Within ML-r2SCAN+rVV10, amorphous Ge48W12S40 (remark: a learned potential made the glass) is found to have a mass density of 4.74 g/cm^3. Within ML-r2SCAN+rVV10, amorphous Ge77P9Ta8Al6 oxide (remark: a learned potential made the glass) is found to have a mass density of 3.86 g/cm^3. Within ML-r2SCAN+rVV10, non-crystalline InAlS (atomic ratio In:Al:S = 63:15:22) (remark: a learned potential made the glass) is found to have a mass density of 5.37 g/cm^3. Within ML-r2SCAN+rVV10, non-crystalline InGeSb (atomic ratio In:Ge:Sb = 22:72:6) (remark: a learned potential made the glass) is found to have a mass density of 5.87 g/cm^3. non-crystalline YSnTe (atomic ratio Y:Sn:Te = 34:8:58) was studied in ML-r2SCAN+rVV10 (remark: a learned potential made the glass), where its mass density equals 5.50 g/cm^3. Within ML-DFT-r2SCAN, amorphous Fe60Si40 (remark: a learned potential made the glass) is found to have a mass density of 6.35 g/cm^3. non-crystalline La–Al–Sc–Hf–O–N (17.7 at.% La, 13.8 at.% Al, 7.8 at.% Sc, 3.9 at.% Hf, 36.9 at.% O and 19.9 at.% N) was studied in ML-r2SCAN+rVV10 (remark: a learned potential made the glass), where its mass density equals 5.42 g/cm^3. Within ML-r2SCAN+rVV10, non-crystalline B–Si–Ti–O (26 at.% B, 7.9 at.% Si, 3.8 at.% Ti and 62.3 at.% O) (remark: a learned potential made the glass) is found to have a mass density of 2.11 g/cm^3. Within ML-r2SCAN+rVV10, non-crystalline PbGeAsS (atomic ratio Pb:Ge:As:S = 22:22:2:54) (remark: a learned potential made the glass) is found to have a mass density of 4.49 g/cm^3. Within ML-r2SCAN+rVV10, non-crystalline Te–Al–Ta–O–N (21.6 at.% Te, 8.2 at.% Al, 7.4 at.% Ta, 40.2 at.% O and 22.6 at.% N) (remark: a learned potential made the glass) is found to have a mass density of 5.81 g/cm^3. a-AlFeTa (atomic ratio Al:Fe:Ta = 50:37:13) was studied in ML-DFT-r2SCAN (remark: a learned potential made the glass), where its mass density equals 6.73 g/cm^3. non-crystalline Si–Ca–Mg–O (18 at.% Si, 16.4 at.% Ca, 6.6 at.% Mg and 59 at.% O) was studied in ML-r2SCAN+rVV10 (remark: a learned potential made the glass), where its mass density equals 2.83 g/cm^3. non-crystalline Sn–In–Si–O (16 at.% Sn, 13.1 at.% In, 6.4 at.% Si and 64.5 at.% O) was studied in ML-r2SCAN+rVV10 (remark: a learned potential made the glass), where its mass density equals 5.96 g/cm^3. amorphous As61S6Ta33 was studied in ML-r2SCAN+rVV10 (remark: a learned potential made the glass), where its mass density equals 8.77 g/cm^3. amorphous Sb68Zn32 oxide was studied in ML-r2SCAN+rVV10 (remark: a learned potential made the glass), where its mass density equals 5.95 g/cm^3. Within ML-r2SCAN+rVV10, amorphous Ta65Bi23Si12 oxide (remark: a learned potential made the glass) is found to have a mass density of 7.28 g/cm^3.